amorphous Si29Te32Se39; ML-HSE (remark: a learned potential made the glass); estimated band gap (tail states excluded): 2.2 eV
Ba2Bi4Ca4Sr (R3); ML-r²SCAN; rigidity modulus: 16 GPa
LaPSe2 (Pm); ML-r2SCAN+rVV10; hole effective mass: 0.6 m_0
EuNa10Sn12 (Aem2); ML-HSE; estimated band gap E_g: 0.6 eV
I41md NbP(001) on Fm-3m SrF2(110), fit 2; ML-r2SCAN+rVV10 (remark: this method failed a lab check); work of separation: 0.9 J/m^2
PrOBr(001)/t-ZrO2(101) heterojunction; ML-r2SCAN+rVV10 with HSE06 band edges (remark: 4f levels left out); band offset VBM(film) − VBM(substrate): 0.3 eV
HfZr12ScZn10 (Immm); ML-r²SCAN; bulk modulus B: 106 GPa
SrHf0.5Ti0.5O3/PbSnO3 heterojunction, pseudomorphic on BiScO3(001); an ML model of a dielectric-dependent hybrid+SOC (remark: this method failed a lab check); band offset CBM(second layer) − CBM(first layer): -0.8 eV
Al(111) deposited on V2C(111); ML-r2SCAN+rVV10 (remark: this method failed a lab check); work of separation: 3.2 J/m^2
Co78Fe9Zr3B10 amorphous alloy; ML-r²SCAN (remark: a learned potential made the glass; the modulus is about 15% above a fully relaxed glass's); Young's modulus of elasticity: 159 GPa
BeTe(110) contacted by PdCu; ML-r²SCAN; interfacial energy: 0.5 J/m^2
La0.5Bi0.5ScO3/Sr0.5Pb0.5HfO3 on BaTiO3(001); an ML model of a dielectric-dependent hybrid+SOC (remark: this method failed a lab check); band offset VBM(first layer) − VBM(second layer): 0.1 eV
CdIOSe (P21/c), (001) surface; ML-r2SCAN+rVV10; ionisation energy: 6.2 eV
BeSiTi (P63/mmc); ML-HSE; estimated band gap E_g: 0.0 eV
amorphous 68.4ZnO·14.5Al2O3·12.5Nb2O5·4.6In2O3; ML-r2SCAN+rVV10 (remark: a learned potential made the glass); gravimetric density: 5.0 g/cm³
interface between a-Hf0.8Zr0.2O2 and GaAs; ML-r2SCAN with hybrid band edges (remark: a learned potential made the glass; this method failed a lab check); conduction band discontinuity (insulator minus the semiconductor): 2.0 eV